Approximate values: calculated results with some random noise added.

Property: double donor level (2+/+) above Ev; system: substitutional Ge neighboring substitutional Pt (Ge_Si–Pt_Si) in silicon; approximate r²SCAN value: about -0.5 eV.
We consider trigonal Si3N4 (10-10) on SrTiO3 (110), for which the approximate r2SCAN+rVV10 with HSE06 band edges hole barrier from Si3N4 into SrTiO3 is 2.1 eV.
Based on approximate r²SCAN, the 3D migration barrier for Ga diffusing interstitially in bixbyite scandium oxide (Ia-3, charge state +3) is estimated at about 1.0 eV.
As for the Al0.4375Ga0.5625As0.4375Sb0.5625/AlSb0.1875As0.8125 interface (substrate: InP(001)), the electron barrier from Al0.4375Ga0.5625As0.4375Sb0.5625 into AlAs0.8125Sb0.1875 with approximate HSE06 + spin-orbit coupling comes out at -0.36 eV.
With approximate r²SCAN, the impurity energy at the interface relative to the Si interior for Sn in place of Ge or Si at the interface of Ge on Si(110) (0.8×10¹⁴ per cm²) is 0.0 eV.
With exchange and correlation described by approximate r²SCAN, the double donor level (2+/+) above Ev for a vacancy of Al next to a vacancy of O in rhombohedral LaAlO3 (R-3c) (remark: the host may rearrange around v_Al–v_O(+2); the host may rearrange around v_Al–v_O(+1)) is about 0.4 eV.
Approximate r²SCAN puts the 3D migration barrier for C diffusing interstitially in bixbyite scandium oxide (Ia-3, charge state -2) at about 1.6 eV.
The value we adopt for the approximate r²SCAN segregation energy from bulk GaAs of the fluorine interstitial at the interface between AlAs and the GaAs(001) substrate (0.78×10¹⁴ per cm²) is about -0.9 eV.
According to approximate HSE06, the binding energy Eb (neutral pair from neutral constituents, positive = bound) for substitutional Ti on the Ga site neighboring an interstitial H atom (Ti_Ga–H_i) in monoclinic gallium oxide equals 0.04 eV.
Checked the approximate HSE06 binding energy Eb (In_Ga (q = 0) + Zn_Ga (q = -1) -> (In_Ga–Zn_Ga) (q = -1), positive = bound) for substitutional In on the Ga site neighboring substitutional Zn on the Ga site (In_Ga–Zn_Ga) in monoclinic gallium oxide and got 0.16 eV.
The short answer is that the approximate r2SCAN (VASP, relaxed, k points: 4) shift in the Schottky barrier for electrons for substitutional P on Si site 2 (1 Co and 4 Si neighbors) in layer 2 of the a-Co0.50Si0.50/Si interface (sample 1) is -0.08 eV.
For a solid solution of cobalt in copper at a temperature of 550 K, the strongest segregation energy at the approximate r²SCAN level of theory is about 0.13 eV.
Using approximate r²SCAN, we find that the upper bound for the barrier height of long-range 3-D migration for He diffusing interstitially in aluminum nitride (charge state 0) is about 1.95 eV.
Note on substitutional As on the N site neighboring substitutional O on the N site (As_N–O_N) in gallium nitride: binding energy Eb (As_N (q = 0) + O_N (q = +1) -> (As_N–O_N) (q = +1), positive = bound) with approximate HSE06 is about -0.2 eV.
At the approximate HSE06 level, the binding energy Eb (Fermi level at the host's own trapped hole's level, positive = bound) for substitutional Sc on the Zr site neighboring a missing O atom (Sc_Zr–v_O) in monoclinic zirconia (remark: the host may rearrange around Sc_Zr(+1)) is about 0.2 eV.
If you need the electron barrier from phosphorene into HfSe3 for a bilayer with HfSe3 on top of phosphorene, approximate r2SCAN+rVV10 with HSE06 band edges gives about -1.18 eV.
Method: approximate HSE06; property: binding energy Eb (neutral pair from neutral constituents, positive = bound); structure: substitutional Y on the Ge site neighboring substitutional Y on the Ge site (Y_Ge–Y_Ge) in hexagonal germanium dioxide (remark: Y_Ge can rearrange into a lower defect); value: about 2.2 eV.
